Crystal, Functional, Remark, Electron barrier [eV]
Ga₀.₅Mg₀.₅O₁.₇₁N₀.₁₉ on a MoSe₂ monolayer substrate, ML-r²SCAN with hybrid band edges, a learned potential made the glass; this method failed a lab check, 1.05
amorphous Ti0.8In0.2O1.9 on monolayer WS2, ML-r²SCAN with hybrid band edges, a learned potential made the glass; this method failed a lab check, 0.14
Ca₀.₇Si₀.₃O₁.₁₁N₀.₁₂ on a SiGe substrate, ML-r²SCAN with hybrid band edges, a learned potential made the glass; this method failed a lab check, 2.01
amorphous Ca0.7Nb0.3O1.45 on Ge, ML-r²SCAN with hybrid band edges, a learned potential made the glass; this method failed a lab check, 2.24
TbYN₂ on a WS₂ monolayer substrate, ML-r²SCAN with hybrid band edges, a learned potential made the glass; this method failed a lab check; 4f levels left out, 1.34
Ta₀.₆Ge₀.₄O₁.₆₇N₀.₄₂ on a MoTe₂ monolayer substrate, ML-r²SCAN with hybrid band edges, a learned potential made the glass; this method failed a lab check, 0.43
Lu₀.₇Ge₀.₃O₁.₆₅ on a GaN substrate, ML-r²SCAN with hybrid band edges, a learned potential made the glass; this method failed a lab check, 1.38
amorphous In0.5Al0.5O1.29N0.14 on GaN, ML-r²SCAN with hybrid band edges, a learned potential made the glass; this method failed a lab check, -0.50